Machine-learning estimates, not calculations

film of perovskite YScO$_{3}$(001) on orthorhombic LaScO$_{3}$(001) by surrogate r2SCAN+rVV10 → work of separation 3.51 J/m²